Estimates, from a fitted model

Columns: ML-estimated lattice constant c [Å]; ML-estimated volume per atom [Å³]; ML-estimated modulus of rigidity [GPa]; ML-estimated thermal conductivity k [W/(m K)]; ML-estimated θ_D [kelvin]
R-3m Nb6.9Fe6.1, 15.66, 14.49, 83, 8.8, 400
KSe2V (No. 194), 17.12, 22.9, 27.8, 2.00, 250
As4CdIn2Si (No. 121), 11.58, 25.6, 31.0, 4.04, 250
P63/mmc Mg3Ti, 9.68, 21.0, 30.3, 32.5, 410
FeLi4Ni3O8 (No. 166), 18.46, 8.89, 61, 3.92, 520
R-3 PdPtCl6, 15.71, 22.4, 14.0, 2.37, 200
Gd0.56Er0.44NbO4 (No. 141), 8.22, 12.93, 57, 3.29, 400
EuNaO2 (No. 141), 11.77, 14.37, 47.6, 4.80, 370
AsCl5 (No. 194), 10.47, 29.1, 4.42, 1.32, 150
R3m Rb3MnCrS8, 12.12, 26.6, 10.7, 0.83, 200
O12Rb2SeW3 (No. 159), 10.64, 15.41, 24.4, 1.33, 260
S3Se3Tl (No. 176), 6.99, 26.6, 8.0, 0.69, 150
I4/mmm CaNi1.5Rh0.5Si2, 11.42, 15.64, 61, 31.1, 410
K0.96Rb2.04Sb2Au3 (No. 166), 23.67, 31.6, 9.8, 0.69, 130
H19I8O19Y3Zn9 (No. 148), 10.32, 15.84, 13.1, 1.31, 230
GdRbTe2 (No. 166), 25.99, 37.5, 16.9, 1.39, 170